Surrogate-model predictions

estimated r2SCAN+rVV10 run on Pd-terminated PdCoO2 (0001) covered by La (001) (remark: this method has passed no lab check, and failed one on pairs that react) finished: W_sep = 4.42 J/m²
estimated r2SCAN+rVV10 run on Sr-terminated SrZrO3 (010) covered by W (110) (remark: this method failed a lab check: a work of adhesion's change between two substrates) finished: W_sep = 1.25 J/m²